These calculated values have been blurred a little, so none is exact

Q: What does approximate HSE06 give for the Sr_Hf-Ta_Hf pair in HfZrO4 in Pc (an ordered alloy) (remark: the host may rearrange around Sr_Hf–Ta_Hf(+2); the host may rearrange around Sr_Hf–Ta_Hf(+1))?
A: The transition level above valence band (+2/+1) is 0.4 eV.

Task: estimate the approximate HSE06 result for a single Si vacancy with N on the C sublattice as its nearest neighbour in 4H-SiC (remark: N_C–v_Si can rearrange into a lower defect).
Answer: transition level above valence band (+1/0) -0.08 eV

Task: estimate the approximate HSE06 result for the nearest-neighbour pair of S substituting for O and H at an interstitial site in monoclinic HfO2 (remark: S_O–H_i(+5) may not be converged; a level of S_O–H_i may be missing).
Answer: ε(+5/+3) above the valence band maximum 1.27 eV

Task: estimate the approximate HSE06 result for a H_i interstitial beside a Mg atom occupying a Si site in α-quartz SiO2 in P3221.
Answer: ε(0/-1) − E_V 1.78 eV

Task: estimate the approximate HSE06 result for Al on Zr's site next to Mg on Zr's site in monoclinic ZrO2 (remark: the host may rearrange around Al_Zr–Mg_Zr(0); the host may rearrange around Al_Zr–Mg_Zr(-1)).
Answer: 0/-1 level relative to the VBM 1.26 eV

Task: estimate the approximate HSE06 result for Pd on Si's site in diamond cubic Si in Fd-3m.
Answer: location of ε(+1/0) above the valence band edge 0.76 eV

Q: What does approximate HSE06 give for the As_C-C_i pair in C in Fd-3m?
A: The (0/-1) level measured from the valence band maximum is 3.79 eV.

Task: estimate the approximate HSE06 result for the Al_Ti-H_i complex in anatase TiO2.
Answer: position of the +1/0 level above the VBM 1.16 eV

Task: estimate the approximate HSE06 result for the first-neighbour pair formed by P on the Si sublattice and the B-on-Si substitution in hafnon, HfSiO4.
Answer: +1/0 charge-state transition energy above the VBM 0.52 eV

Q: What does approximate HSE06 give for the V_O defect and N at a site normally held by O side by side in rutile GeO2 in P42/mnm?
A: The +2/+1 level, VBM-referenced is 1.29 eV.

Q: What does approximate HSE06 give for Cl occupying one S site immediately neighbouring the Ti_Mo substitutional defect in molybdenite (MoS2) in P63/mmc?
A: The E(0/-1) − E_VBM is -0.29 eV.

Q: What does approximate HSE06 give for a complex of a vacancy left by a missing Ga atom and one S atom in place of a host As atom at nearest-neighbour separation in CuAu-I ordered InGaAs2 in P-4m2 (an ordered alloy) (remark: S_As–v_Ga(0) may not be converged)?
A: The thermodynamic 0/-1 level above the valence band is 0.44 eV.

Q: What does approximate HSE06 give for substitutional germanium on the gallium sublattice next to nitrogen substituting for oxygen in β-Ga2O3 in C2/m?
A: The thermodynamic +2/+1 level above the valence band is 1.2 eV.

Q: What does approximate HSE06 give for the first-neighbour pair formed by the O monovacancy and a vacancy left by a missing O atom in orthorhombic Si2N2O?
A: The thermodynamic -1/-2 level above the valence band is 5.69 eV.

Task: estimate the approximate HSE06 result for the 1NN complex of the Ca_Al substitutional defect with substitutional Mg on the Al site in wurtzite AlN.
Answer: 0/-1 level relative to the VBM 1 eV

Task: estimate the approximate HSE06 result for Si on Y's site next to Zr on Y's site in bixbyite Y2O3.
Answer: 0/-1 level, VBM-referenced 4.57 eV

Task: estimate the approximate HSE06 result for the nearest-neighbour pair of a vacant Si site and B occupying one Ge site in SiGe, ordered as zinc blende (the real alloy is random) (remark: at or just beyond a band edge in HSE06).
Answer: thermodynamic charge transition level (-2/-3) from the valence band 1.01 eV

Q: What does approximate HSE06 give for a Sn vacancy beside Nb in place of one Sn atom in rutile SnO2 (remark: the host may rearrange around Nb_Sn–v_Sn(0); Nb_Sn–v_Sn can rearrange into a lower defect)?
A: The transition level for 0/-2 relative to the VBM is 1.55 eV.

Q: What does approximate HSE06 give for the first-neighbour pair formed by one O atom in an interstitial position and a vacancy on the Si sublattice in beta-Si3N4 (remark: v_Si–O_i(-1) can rearrange into a lower defect; v_Si–O_i(-2) can rearrange into a lower defect; v_Si–O_i can rearrange into a lower defect)?
A: The (-1/-2) level measured from the valence band maximum is 2.37 eV.

Q: What does approximate HSE06 give for the Cd_Ga-V_Ga complex in wurtzite GaN in P63mc (remark: Cd_Ga–v_Ga(0) can rearrange into a lower defect; the host may rearrange around Cd_Ga–v_Ga(0); Cd_Ga–v_Ga can rearrange into a lower defect)?
A: The position of the 0/-2 level above the VBM is 1.4 eV.

Task: estimate the approximate HSE06 result for a vacancy on the O sublattice as a nearest neighbour of the V_O defect in cubic Sc2O3 in Ia-3.
Answer: +2/+1 thermodynamic level (from VBM) 4.01 eV

Q: What does approximate HSE06 give for the W_In-V_Ga pair in crystalline InGaZnO4, with Ga and Zn ordered in rows (remark: W_In–v_Ga(0) can rearrange into a lower defect; W_In–v_Ga can rearrange into a lower defect)?
A: The position of the +1/0 level above the VBM is 1.13 eV.

Task: estimate the approximate HSE06 result for Ca on the La site next to a Si_Al substitution in rhombohedral LaAlO3.
Answer: energy of the +1/0 transition above the valence band top -0.12 eV

Q: What does approximate HSE06 give for a N atom occupying an O site in wurtzite ZnO in P63mc (remark: the host may rearrange around N_O(+3))?
A: The (+3/0) level measured from the valence band maximum is 0.66 eV.